Calculated results with some random noise added

At the approximate HSE06 level, the (La_{Al}–Cu_{i}) defect complex in α-alumina shows a binding energy E_b (positive = bound) for neutral pair from neutral constituents of 0.69 eV.
At the approximate HSE06 level, the (Cl_{O}–F_{O}) defect complex in monoclinic gallium oxide shows a binding energy E_b (positive = bound) for neutral pair from neutral constituents of -0.44 eV.
At the approximate HSE06 level, Al on Si's site next to Sb on Si's site in diamond cubic Si (space group Fd-3m) shows a binding energy E_b (positive = bound) for Fermi level in the middle of the gap of 0.84 eV.
According to approximate HSE06, the (Zn_{Ga}–V_{Ga}) defect complex in ZB gallium arsenide (remark: the host may rearrange around Zn_Ga–v_Ga(-1); Zn_Ga–v_Ga can rearrange into a lower defect; v_Ga can rearrange into a lower defect) has a binding energy E_b (positive = bound) for Zn_{Ga}^{-1} + V_{Ga}^{0} → (Zn_{Ga}-V_{Ga})^{-1} of 0.36 eV.
At the approximate HSE06 level, C on Si's site next to interstitial O in alpha-quartz SiO2 (space group P3221) (remark: C_Si–O_i(-2) is lower with its parts further apart) shows a binding energy E_b (positive = bound) for C_{Si}^{0} + O_{i}^{-2} → (C_{Si}-O_{i})^{-2} of -0.27 eV.
According to approximate HSE06, the (W_{Hf}–V_{Zr}) defect complex in ordered Hf0.5Zr0.5O2 (space group Pc) (an ordered alloy) (remark: v_Zr can rearrange into a lower defect; a level of W_Hf–v_Zr may be missing) has a binding energy E_b (positive = bound) for W_{Hf}^{+2} + V_{Zr}^{-2} → (W_{Hf}-V_{Zr})^{0} of 0.97 eV.